Machine-learning estimates for materials that may not exist (not simulated directly)

ML-r²SCAN run on MgMnCoB2 (space group I-4m2) finished: lightness (L*) = 76.3
ML-r²SCAN run on YMgGeSi (space group I41/amd) finished: lightness (L*) = 76.9
ML-r²SCAN run on YNi3Si2 (space group Imma) finished: lightness (L*) = 72.6
ML-r²SCAN run on Ti15MnC13 (space group R3m) finished: lightness (L*) = 74.3
ML-r²SCAN run on Pd3TiAg2 (space group P2/m) finished: lightness (L*) = 80.8
ML-r²SCAN run on La2Pd12P7 (space group P-3) finished: lightness (L*) = 73.8
ML-r2SCAN+rVV10 run on CuSn2Te4Se (space group R-3m) finished: lightness (L*) = 72.4
ML-r²SCAN run on Mg3InGa4 (space group Pmma) finished: lightness (L*) = 94.1
ML-r²SCAN run on YbPdSn2 (space group Cmcm) finished: lightness (L*) = 77.2
ML-r²SCAN run on Sr2TiVIn5Pd2 (space group Cm) finished: lightness (L*) = 79.0
ML-r²SCAN run on V3CuC2 (space group P63/mmc) finished: lightness (L*) = 79.9
ML-r²SCAN run on Ni5TiAg4 (space group P4/mmm) finished: lightness (L*) = 81.7